Q: What does ML-DFT (r2SCAN) give for Ni$_6$PtZn (Fm-3m)?
A: The DOS at E$_F$ with SOC is 0.92 per eV per atom.

Q: What does ML-DFT (r2SCAN) give for Sc2TiAl3 (P4/mmm)?
A: The DOS at E$_F$ with SOC is 0.520 per eV per atom.

Task: estimate the ML-DFT (r2SCAN) result for ZnRu$_2$Au (P4/mmm).
Answer: DOS at E$_F$ with SOC 0.74 per eV per atom

Task: estimate the ML-DFT (r2SCAN) result for CaAu$_2$Mg$_3$ (C2/m).
Answer: DOS at E$_F$ with SOC 0.406 per eV per atom

Q: What does ML-r2SCAN+rVV10 give for Ni5GeTe2 (I4/mmm)?
A: The DOS at E$_F$ with SOC is 0.479 per eV per atom.

Task: estimate the ML-DFT (r2SCAN) result for BaTh5P6 (P-3m1, No. 164).
Answer: DOS at E$_F$ with SOC 0.395 per eV per atom

Q: What does ML-DFT (r2SCAN) give for La$_2$Ni$_4$AgSn$_3$ (P-4m2)?
A: The DOS at E$_F$ with SOC is 0.69 per eV per atom.

Q: What does ML-DFT (r2SCAN) give for HfZrMo4 (F-43m)?
A: The DOS at E$_F$ with SOC is 0.478 per eV per atom.